Surrogate-model predictions

[surrogate r²SCAN+rVV10] film of Rh(100) on NiAs(101̄0): interface separation energy = 3.5 J m⁻²
[surrogate r²SCAN+rVV10] film of LaOBr(001) on KF(100): interface separation energy = 0.1 J m⁻²
[surrogate r²SCAN+rVV10] R-3m Bi3Se4(0001) on R-3m PdCoO2(0001): interface separation energy = 2.6 J m⁻²
[surrogate r²SCAN+rVV10] film of Au(100) on AuSn(101̄1): interface separation energy = 2 J m⁻²